Predictions of a model fitted to DFT for materials that may not exist:

With ML-r²SCAN+rVV10, we obtain for Ca$_3$Pb$_5$S$_3$O$_5$ (Pccm, no. 49) an estimated electronic band gap of 1.53 eV.